Machine-learning estimates, not calculations

Compound, Theory, Remark, Result
Pt(111)/GaN(11−20) interface, ML-predicted r2SCAN+rVV10, this method failed its lab check, ideal work of separation (W_sep) 2.3 J/m^2
InSe(0001) (R3m)/K3Sb(0001) (P63/mmc) junction, ML-predicted r2SCAN+rVV10, -, separation work 0.3 J/m^2
Cu3AsS4(010) (Pmn21)/TlBiS2(0001) (R-3m) junction, ML-predicted r2SCAN+rVV10, -, separation work 0.3 J/m^2
Im-3m Ta(111) on I-42d ZnGeP2(110), ML-predicted r2SCAN+rVV10, this method failed a lab check: work of separation, separation work 3.8 J/m^2